Y2Mg2Al in P4_2/m, #84 was studied in ML-r2SCAN meta-GGA, where its resistivity times mean free path equals 21 ×10⁻¹⁶ Ω m². Within ML-r2SCAN meta-GGA, Tb2Au5Zn in Pbam, #55 is found to have a resistivity times mean free path of 17 ×10⁻¹⁶ Ω m². Within ML-r2SCAN meta-GGA, SrCu3 in Pnma, #62 is found to have a resistivity times mean free path of 20 ×10⁻¹⁶ Ω m². Co4Zn4Sn in I4/mmm, #139 was studied in ML-r2SCAN meta-GGA, where its resistivity times mean free path equals 15 ×10⁻¹⁶ Ω m².